Estimated by a model fitted to DFT

Within estimated HSE06, a nearest-neighbor pair of Br on the N site and an As_N substitution in wurtzite AlN is found to have a binding energy (positive if they attract) (between neutral defects) of 0.27 eV.

Within ML-predicted HSE06, the 1NN complex of a single Cr interstitial with an extra H atom between lattice sites in bixbyite In2O3 (remark: shallow levels aren't counted) is found to have a ε(+4/+3) above the valence band maximum of 0.93 eV.

The 1NN complex of a single La atom replacing Cd with a single P atom replacing Cd in zinc-blende CdTe [F-43m] was studied in surrogate HSE06, where its reaction energy gain for La_Cd(+1) + P_Cd(-1) → La_Cd–P_Cd(0) equals 0.6 eV.

Be(i) in charge state +2 in ZrO2 [P42/nmc] (tetragonal) was studied in ML-estimated r2SCAN, where its kinetic barrier to long-range diffusion equals 1.27 eV.